# Neural-network predictions (not simulated directly)

Ga3AlP4 (space group P-43m), Al and Ga on each other's sites, charge: 0; ML-r2SCAN+rVV10; formation energy of a pair of neighbouring anti-site defects 0.00 eV
NaTa3O8 (space group P21/c), Ta and Na on each other's sites, charge: 0; ML-DFT-r2SCAN; formation energy of a pair of neighbouring anti-site defects 2.90 eV
AuPt (space group Cmmm), Pt and Au on each other's sites, charge: 0; ML-DFT-r2SCAN; formation energy of a pair of neighbouring anti-site defects 0.31 eV
In5Bi2O12 (space group C2/m), Bi and In on each other's sites, charge: 0; ML-DFT-r2SCAN; formation energy of a pair of neighbouring anti-site defects 0.31 eV
hexagonal Mg3Ir (space group P63/mmc), pair of Mg_Ir and Ir_Mg antisite defects, charge: 0; ML-DFT-r2SCAN; formation energy of a pair of neighbouring anti-site defects 1.80 eV
monoclinic Mg9CuO10 (space group C2/m), pair of Mg_Cu and Cu_Mg antisite defects, charge: 0; ML-DFT-r2SCAN; formation energy of a pair of neighbouring anti-site defects -0.07 eV
hexagonal Al2Ta (space group P6222), pair of Al_Ta and Ta_Al antisite defects, charge: 0; ML-DFT-r2SCAN; formation energy of a pair of neighbouring anti-site defects 2.14 eV
Ca6LiO8 (space group Fm-3m), Ca and Li on each other's sites, charge: 0; ML-DFT-r2SCAN; formation energy of a pair of neighbouring anti-site defects 0.47 eV